Machine-learning estimates, not calculations

Vacancy-assisted diffusion of substitutional bromine on oxygen sites in ZnO (+3 charge state) was studied in surrogate HSE06 hybrid DFT, where its migration barrier equals 1.75 eV.
N migration by the interstitial mechanism in SnO (P4/nmm) (tetragonal, charge 0) was studied in estimated HSE06 hybrid DFT, where its migration barrier equals 1.24 eV.
Within ML-predicted r2SCAN meta-GGA, vacancy-assisted diffusion of substitutional fluorine on oxygen sites in rutile TiO2 (+1 charge state) is found to have a migration barrier of 1.86 eV.
Within estimated r2SCAN meta-GGA, interstitial oxygen diffusion in diamond-cubic C (neutral) is found to have a migration barrier of 4.05 eV.
Cr migration by the vacancy mechanism in CoSi2 (Fm-3m) (fluorite-type, on Co's site, paired with a vacancy of Co) was studied in ML-predicted r2SCAN meta-GGA, where its migration barrier equals 2.53 eV.
Interstitial barium diffusion in α-quartz GeO2 (+2 charge state) was studied in estimated r2SCAN meta-GGA, where its migration barrier equals 0.45 eV.
Vacancy-assisted diffusion of substitutional chlorine on nitrogen sites in hexagonal BN (+3 charge state) was studied in ML-r2SCAN meta-GGA, where its migration barrier equals 5.52 eV.
Hf migration by the vacancy mechanism in TiN (Fm-3m) (rock-salt, on N's site, paired with a vacancy of N) was studied in surrogate r2SCAN meta-GGA, where its migration barrier equals 3.96 eV.